- Li2SrSnS4 [I-42m], at 300 K: ML-DFT (r2SCAN) frequency below which phonons contribute 90% of κL 155 cm^-1
- LaSb3Se6 [P21/m, No. 11], Sb_La defect, in the growth environment that most promotes this defect: ML-r2SCAN+rVV10 with HSE06 band edges (remark: further charges may be stable) defect formation energy of the -1 charge state for EF at the valence band edge 1.2 eV